Surrogate-model predictions

{"compound": "4H-SiC", "space_group": "P6₃mc", "system": "vanadium interstitial paired with Hf at the Si position", "method": "ML-HSE06", "remark": "shallow levels aren't counted", "ε(+3/+2) − Ev [eV]": 0.52}
{"compound": "wurtzite AlN", "space_group": "P63mc", "system": "Si on N's site next to Zr on Al's site", "method": "ML-predicted HSE06", "Fermi-level-dependent binding energy at mid-gap [eV]": 1.03}
{"compound": "zinc-blende GaP", "space_group": "F-43m", "system": "nearest-neighbor pair of a F atom at an interstitial site and a missing Ga atom", "method": "ML-predicted HSE06", "binding energy (Fermi level at the conduction band's bottom) [eV]": -0.8}
{"compound": "bixbyite Y2O3", "system": "zinc replacing an yttrium atom beside titanium in place of one yttrium atom", "method": "surrogate HSE06", "remark": "shallow levels aren't counted", "-2/-3 level, VBM-referenced [eV]": 5.45}
{"compound": "BN", "space_group": "F-43m", "system": "interstitial Co diffusion, zinc-blende, charge +1", "method": "ML-r2SCAN", "migration barrier [eV]": 1.29}
{"compound": "BeO", "system": "-1 state of Ga_Be bound to a nearest-neighbour Be vacancy, wurtzite", "method": "estimated r2SCAN", "hopping barrier for long-range diffusion [eV]": 2.05}
{"compound": "alpha-Al2O3", "system": "nearest-neighbor pair of interstitial Cu and As replacing an O atom", "method": "ML-predicted HSE06", "energy released by the reaction As_O(+1) + Cu_i(+2) → As_O–Cu_i(+3) [eV]": 0.11}
{"compound": "HfSiO4", "space_group": "I41/amd", "system": "interstitial Ti [+1], zircon-type", "method": "surrogate HSE06", "diffusion barrier [eV]": 0.68}
{"compound": "β-Ga2O3", "system": "In on Ga's site next to Ni on Ga's site", "method": "ML-HSE06", "energy gain upon In_Ga(0) + Ni_Ga(0) → In_Ga–Ni_Ga(0) [eV]": -0.01}
{"compound": "wurtzite GaN", "system": "K on Ga's site next to interstitial Li", "method": "ML-HSE06", "binding energy (attraction positive) for K_Ga(-1) + Li_i(+1) → K_Ga–Li_i(0) [eV]": 0.97}
{"compound": "baddeleyite (ZrO2)", "system": "As_Zr-Si_O pair", "method": "ML-predicted HSE06", "fixed-charge binding energy for As_Zr(+1) + Si_O(+6) → As_Zr–Si_O(+7) [eV]": 0}
{"compound": "zircon (ZrSiO4)", "system": "substitutional yttrium on the zirconium sublattice next to a F_i interstitial", "method": "estimated HSE06", "remark": "shallow levels aren't counted", "transition level for 0/-1 relative to the VBM [eV]": 1.08}